Al3Fe2SiNiPt12 (Pmmm, no. 47) by ML-DFT (r2SCAN) → d ln M/d ln V 0.37
In2CuO4 (P4/mmm, no. 123) by ML-DFT (r2SCAN) → energy change from FM to the most stable non-FM ordering -11 meV per magnetic atom
Cr2MnCs3Se6 (I4/mmm, no. 139) by ML-DFT (r2SCAN) → μ_0M_s 0.329 T
WNiSiO6 (P312, no. 149) by ML-r2SCAN+U → atomic volume 9.82 A^3/atom
RbCsTe (P-62m, no. 189) by ML-r2SCAN+rVV10 shifted to the HSE06 gap → optical anisotropy Δn (589 nm) 0.0243
Ga13Ba (Fm-3c, no. 226) by ML-DFT (r2SCAN) → ε_2^inter(5 eV) 3.62
PtRu6W5 (Immm, no. 71) by ML-DFT (r2SCAN) → opaque-surface solar absorptance α_sol 33.1 %
CuFeOS (Pca21, no. 29), absolute temperature 300 K by ML-DFT (r2SCAN) → phonon frequency below which 50% of the heat is carried 38.5 cm-1